Machine-learning estimates, not calculations

formula  symmetry  case  functional  remark  result
monoclinic HfO2  -  Cu-Al pair (Cu_{i}–Al_{Hf})  surrogate HSE  -  binding energy (positive if they attract) (between neutral defects) 5.22 eV
theta-Al2O3  -  N-C pair (N_{O}–C_{O})  ML-predicted HSE  shallow levels aren't counted  transition level above valence band (+4/+3) 0.45 eV
4H-SiC  No. 186  Cu-F pair (Cu_{i}–F_{C})  ML-predicted HSE  -  binding energy (positive if they attract) (F_C(+1) + Cu_i(-1) → F_C–Cu_i(0)) 2.23 eV
hexagonal GaN  -  Ga-Cu pair (Ga_{i}–Cu_{Ga})  estimated HSE  -  binding energy (positive if they attract) (Fermi level at the conduction band's bottom) 2.68 eV
monoclinic ZrO2  -  Na_{i} diffusion, q = +1  ML-r²SCAN  -  migration barrier 2.34 eV